A fitted model's guesses

ML-r²SCAN run on Mg2Ni3Ga4 (space group Fmmm) finished: E_form = -0.27 eV per atom
ML-r²SCAN run on hexagonal B1 Ca1 Co4 (space group P6/mmm) finished: E_form = -0.04 eV per atom